Values estimated by a neural network for known or invented materials:

crystal  space group  case  method  remark  result
triclinic Sc2VMo2WO12  P1  -  ML-HSE06  -  electronic polarisability 30 Å³ per formula unit
Rh2C  C2/m  -  ML-r2SCAN  -  unscreened plasma energy of free electrons 5.2 eV
tetragonal Nb2Ti  P4_2/mnm  -  ML-r2SCAN  -  interband ε2 (1.25 eV) 50
tetragonal HfSc5SnO2  P4/mmm  -  ML-r2SCAN  -  Poisson ratio 0.27
La3Cu3Co  Imm2  -  ML-r2SCAN  -  spin polarisation of current 7 %
orthorhombic Ca3Co2  Cmcm  -  ML-r2SCAN  -  spin polarisation at Fermi level -7 %
trigonal La6H6S17  P312  T/K = 300  ML-r2SCAN  -  frequency below which heat is carried (50%) 31 cm-1
fcc Th(100) contact to monoclinic Bi2In4S9(100)  -  -  ML-r2SCAN+rVV10 with HSE06 band edges  this method failed a lab check  hole barrier 2.2 eV
monoclinic CsAgCu2S2  C2/m  -  ML-r2SCAN+rVV10  -  electron mass (along c) 0.7 m_e
tetragonal ordered Ga0.5Al0.5Sb  I-42d  Mg incorporated on the Ga sublattice (MgGa), at the allowed chemical potentials that minimize its formation energy  ML-r2SCAN+rVV10 with HSE06 band edges  further charges may be stable  formation energy with Fermi level at valence band top (charge 0) 0.9 eV
YRhGa  Pnma  -  ML-r2SCAN  -  elastic constant (C66) 28 GPa
orthorhombic nickel molybdate (NiMoO4)  Cmcm  -  ML-r2SCAN+U and HSE06  -  highest polar longitudinal frequency 980 cm-1
triclinic Sr3Ta6Si4O26  P-1  -  ML-r2SCAN shifted to the HSE06 gap  -  predicted onset above band gap 0.33 eV
trigonal ordered ZrTe0.5Se0.5  P-3m1  -  ML-r2SCAN+rVV10  -  reflectance (633 nm) 53 %
rhombohedral Cu3V4Te8  R3m  -  ML-r2SCAN+rVV10  -  longitudinal sound speed 3.9 km/s
hexagonal CaSmNi5Au2  P6_3/mmc  -  ML-r2SCAN  -  volume 16 Å³/atom
trigonal Fr2Cs4Ge3Br15F3  P-3m1  -  ML-r2SCAN+rVV10  -  predicted least direct gap with spin-orbit coupling 1.9 eV
monoclinic Co9Hf3Si16B2O50  Cm  -  ML-r2SCAN+U+rVV10  -  magnetisation 0.05 T
Pd5Ir10Ag3  P-3m1  -  ML-r2SCAN  -  volume 15 Å³/atom
tetragonal Ag4Au4Ga  I4/mmm  -  ML-r2SCAN  -  permittivity at 633 nm (ε2) 6
Cs6Mg2Hg3Pd3Pt7  C2/m  -  ML-r2SCAN  -  elastic constant (C13) 22 GPa
rhombohedral Ba7Th(BO3)6  R-3  -  ML-r2SCAN  -  transverse sound speed 2.3 km/s
monoclinic Cr2NbSe6  C2/m  -  ML-r2SCAN+rVV10  -  rms Fermi velocity 3.4 ×10⁵ m/s
monoclinic Y5AlSe5  C2/m  -  ML-r2SCAN+rVV10  -  interband ε2 (1.5 eV) 8
orthorhombic Cu24PbGe7  Imm2  -  ML-r2SCAN  -  resistivity times mean free path along worst axis 19 ×10⁻¹⁶ Ω m²
rhombohedral ZnAg5Te2S4  R3  -  ML-r2SCAN+rVV10  -  highest plasma frequency 2.2 eV
triclinic Zn2GeTaO6  P1  T/K = 300  ML-r2SCAN+U  -  median free path (heat carriers) 25 nm
TiPt3 deposited on InAs(110)  -  -  ML-r2SCAN with HSE06 band edges  this method failed a lab check  hole barrier 0.6 eV
hexagonal Zr4SnC2Se  P-6m2  -  ML-r2SCAN  -  lowest plasmon 19 eV
monoclinic MgInBrCl2  P2_1/m  -  ML-HSE06  -  predicted least direct gap 4.0 eV
tetragonal Y2CdGeC  P4/mmm  -  ML-r2SCAN  -  states at the Fermi level 0.15 per eV per atom
triclinic BaCuIrO5  P-1  -  ML-r2SCAN  -  predicted band gap with spin-orbit coupling 0.1 eV